Task: estimate the ML-DFT-r2SCAN result for orthorhombic Sr₁₅OsO₁₆ (Cmmm).
Answer: formation energy -2.8 eV/atom

Task: estimate the ML-r²SCAN+rVV10 result for orthorhombic Ge₂₇H₂₀Cl₂O₃ (Pma2).
Answer: formation energy -0.2 eV/atom

Q: What does ML-DFT-r2SCAN give for tetragonal Co₂In₂Si₃ (P4/nmm)?
A: The formation energy is -0.1 eV/atom.

Task: estimate the ML-r²SCAN+U result for hexagonal Gd₆VCrCu₂O₁₅ (P6₃/mmc).
Answer: formation energy -3.0 eV/atom